Machine-learning estimates, not calculations

[ML-r2SCAN+rVV10] orthorhombic InS(010) on top of trigonal Ho2O2Se(0001): work of separation per unit area = 0.6 J m⁻²
[ML-r2SCAN+rVV10] cubic ScPd3(111) on top of cubic Cu(111): work of separation per unit area = 3.3 J m⁻²
[ML-r2SCAN+rVV10] tetragonal Ta2Si(211) on top of cubic NbN(100): work of separation per unit area = 2.8 J m⁻²
[ML-r2SCAN+rVV10] cubic Ta(110) on top of cubic Ag3PO4(100) (remark: this method failed a lab check: work of separation): work of separation per unit area = 3.6 J m⁻²
[ML-r2SCAN+rVV10] cubic Pd(111) on top of cubic CaF2(111) (remark: this method failed a lab check: work of separation): work of separation per unit area = 0.5 J m⁻²
[ML-r2SCAN+rVV10] Pm-3m TlCl(100) on Fm-3m PbS(100): work of separation per unit area = 0.3 J m⁻²
[ML-r2SCAN+rVV10] cubic ZrRu(110) on top of orthorhombic Co2Si(100): work of separation per unit area = 4.5 J m⁻²
[ML-r2SCAN+rVV10] triclinic In4Sn3O12(01-1) on top of trigonal SrMg2N2(0001): work of separation per unit area = 2.2 J m⁻²
[ML-r2SCAN+rVV10] Ccce AuSn4(001) on I41/amd Sn(101): work of separation per unit area = 1 J m⁻²
[ML-r2SCAN+rVV10] P-3m1 Ta2C(0001) on Pm-3m NbO(100): work of separation per unit area = 4.5 J m⁻²
[ML-r2SCAN+rVV10] hexagonal Hf5Ge3(10-10) on top of orthorhombic SrSnO3(001) (remark: this method failed a lab check: work of separation): work of separation per unit area = 3.9 J m⁻²
[ML-r2SCAN+rVV10] hexagonal La(0001) on top of cubic Ir(111): work of separation per unit area = 4.4 J m⁻²
[ML-r2SCAN+rVV10] Cu(001)–Si-terminated Mo3Si(110) interface (remark: this method has passed no lab check, and failed one on pairs that react): interface separation energy = 3.4 J m⁻²
[ML-r2SCAN+rVV10] hexagonal Os(0001) on top of trigonal GaPO4(0001) (remark: this method failed a lab check: work of separation): work of separation per unit area = 2.3 J m⁻²
[ML-r2SCAN+rVV10] cubic HoRh(111) on top of rhombohedral ZnGeO3(0001) (remark: this method failed a lab check: work of separation): work of separation per unit area = 2.9 J m⁻²
[ML-r2SCAN+rVV10] cubic MgPd(110) on top of hexagonal WN(10-10): work of separation per unit area = 1.7 J m⁻²
[ML-r2SCAN+rVV10] trigonal MgBe2N2(10-11) on top of monoclinic HfSe3(001): work of separation per unit area = 0.6 J m⁻²
[ML-r2SCAN+rVV10] tetragonal Nb4O5(100) on top of tetragonal AlInP2(112) [zincblende (110)] (remark: this method failed a lab check: work of separation): work of separation per unit area = 2.3 J m⁻²
[ML-r2SCAN+rVV10] cubic Au(100) on top of cubic Co3O4(100) (remark: this method failed a lab check: work of separation): work of separation per unit area = 1.6 J m⁻²
[ML-r2SCAN+rVV10] hexagonal Hf(10-10) on top of tetragonal TaO2(100): work of separation per unit area = 3.6 J m⁻²
[ML-r2SCAN+rVV10] tetragonal TaRu(101) on top of tetragonal SrMoO4(101) (remark: this method failed a lab check: work of separation): work of separation per unit area = 1.1 J m⁻²
[ML-r2SCAN+rVV10] cubic SrO(100) on top of tetragonal ZrO2(101): work of separation per unit area = 0.7 J m⁻²
[ML-r2SCAN+rVV10] Cd(0001) on La2SiO5(100) (X1 oxyorthosilicate structure) (remark: this method failed a lab check: a work of adhesion's change between two substrates): interface separation energy = 0.7 J m⁻²
[ML-r2SCAN+rVV10] hexagonal WC(10-10) on top of cubic Nb3Pt(110): work of separation per unit area = 5.5 J m⁻²
[ML-r2SCAN+rVV10] cubic Th(111) on top of cubic PtSn2(111): work of separation per unit area = 2.2 J m⁻²
[ML-r2SCAN+rVV10] F-43m AlSb(110) on Pnma ThSe2(101): work of separation per unit area = 0.7 J m⁻²
[ML-r2SCAN+rVV10] cubic NbO(100) on top of hexagonal YCuO2(11-22) (remark: this method failed a lab check: work of separation): work of separation per unit area = 2.3 J m⁻²
[ML-r2SCAN+rVV10] rhombohedral NiS(10-11) on top of tetragonal Ba2ZrO4(001) (remark: this method failed a lab check: work of separation): work of separation per unit area = 0.6 J m⁻²
[ML-r2SCAN+rVV10] Sc(0001) on Co-ended CoSi(111) (FeSi structure) (remark: this method has passed no lab check, and failed one on pairs that react): interface separation energy = 3.8 J m⁻²
[ML-r2SCAN+rVV10] rhombohedral MoB2(01-12) on top of hexagonal MgTe(10-10) (remark: this method failed a lab check: work of separation): work of separation per unit area = 1.5 J m⁻²
[ML-r2SCAN+rVV10] tetragonal Co2B(110) on top of cubic HoTe(100): work of separation per unit area = 2.5 J m⁻²
[ML-r2SCAN+rVV10] Zr(0001)–TaC(110) interface (remark: this method has passed no lab check, and failed one on pairs that react): interface separation energy = 5.4 J m⁻²